Estimates only: a machine-learned model predicted what each named method would give, and no value below is a calculation or measurement. Some random noise has been added.

The energy of segregation (dopant at the optimal interface site minus dopant in the semiconductor) that ML-r2SCAN assigns to the Al_i defect at the interface between Yb3Ge5 (AlB2 type with ordered vacancies) and Ge(001) (remark: an idealized interface) is -2.01 eV.
The ML-r2SCAN result for the segregation energy (best interface site versus semiconductor bulk, negative values favour pile-up) of an interface between ScPd3 and Si(001) containing the Te-on-Si substitution (remark: an idealized interface) is -1.8 eV.
ML-r2SCAN | C on a host lattice site at an interface site in the Fe (bcc)/Ge(110) stack (remark: an idealized interface) | interface segregation energy (referenced to the dopant inside the semiconductor, negative if the best interface site attracts it) | -1.91 eV
ML-r2SCAN | Te on the Ge sublattice at the Ge(001) face beneath a layer of TiAl2 (remark: an idealized interface) | segregation energy (energy change on moving the dopant from inside the semiconductor to its most stable interface site) | about -2.2 eV
We report the ML-r2SCAN segregation energy for a single P atom replacing Si at the junction of NbSi2 and SiGe(001) (remark: an idealized interface) as -1.1 eV.
Method: ML-r2SCAN; property: bulk-to-interface transfer energy (dopant energy at the best interface site minus that in the semiconductor); structure: the Ta interstitial sitting between the Ni2In3 (relaxed from COD 1538148) film and the Si(001) surface (remark: an idealized interface); value: -2.09 eV.
Entry for Sn occupying one Si site at the interface between amorphous Hf0.6Mg0.4O1.6 and Si(001) (remark: an idealized interface; a learned potential made the glass): ML-r2SCAN dopant segregation energy = about 0.0 eV.
The short answer is that the ML-r2SCAN segregation energy for interstitial Nb in the interfacial region of TaB2/SiGe(110) (remark: an idealized interface) is -2.5 eV.
